TlFeAsP3O11 (Pnma) | ML-r2SCAN+U | longitudinal sound velocity: 4.64 km/s
Zr₃Ga₇ (No. 12) | ML-r2SCAN | longitudinal sound velocity: 5.13 km/s
CaFe₁₃Co₃Si₅ (No. 6) | ML-r2SCAN | longitudinal sound velocity: 6.06 km/s
Mo₃Ag₂Ga (No. 164) | ML-r2SCAN | longitudinal sound velocity: 4.85 km/s
RhMnTe₃ (No. 62) | ML-r2SCAN | longitudinal sound velocity: 3.48 km/s
GdCuNb₂O₇Br (No. 123) | ML-r2SCAN | longitudinal sound velocity: 6.23 km/s
Mg₅Ag₂Sb₂₀Rh₃ (No. 2) | ML-r2SCAN | longitudinal sound velocity: 3.88 km/s
Ba₃Ga₂Ag₆Pt₇Au₁₁ (No. 107) | ML-r2SCAN | longitudinal sound velocity: 3.28 km/s